Machine-learning estimates for possibly hypothetical materials (not simulated directly):

Within ML-DFT (r2SCAN), Ir4GeS8 (F-43m) is found to have a maximum polar-mode LO frequency ω_LO of 396 cm-1.

Within ML-DFT (r2SCAN), ErAuGe (F-43m) is found to have a maximum polar-mode LO frequency ω_LO of 172 cm-1.

SrNi2GeSe3S (P1) was studied in ML-r2SCAN and r2SCAN+rVV10, where its maximum polar-mode LO frequency ω_LO equals 378 cm-1.

Ca4NiO5 (C2/m) was studied in ML-r2SCAN+U and HSE06, where its maximum polar-mode LO frequency ω_LO equals 599 cm-1.

Within ML-r2SCAN+U and HSE06, PtAlNbO6 (P42nm) is found to have a maximum polar-mode LO frequency ω_LO of 833 cm-1.

GdCsSe2 (I41md) was studied in ML-r2SCAN+rVV10 and PBEsol, where its maximum polar-mode LO frequency ω_LO equals 200 cm-1.

Mg15ZnSe8S8 (Fmm2) was studied in ML-r2SCAN and r2SCAN+rVV10, where its maximum polar-mode LO frequency ω_LO equals 405 cm-1.

Within ML-r2SCAN and r2SCAN+rVV10, CsLuSiS4 (Pc) is found to have a maximum polar-mode LO frequency ω_LO of 573 cm-1.

CdIn2HfN4 (I-42m) was studied in ML-DFT (r2SCAN), where its maximum polar-mode LO frequency ω_LO equals 697 cm-1.

BiAlF6 (R-3) was studied in ML-DFT (r2SCAN), where its maximum polar-mode LO frequency ω_LO equals 686 cm-1.

Within ML-DFT (r2SCAN), MnTiN2 (I-42d) is found to have a maximum polar-mode LO frequency ω_LO of 757 cm-1.

K2AgVSe4 (Fddd) was studied in ML-r2SCAN+rVV10 and HSE06, where its maximum polar-mode LO frequency ω_LO equals 381 cm-1.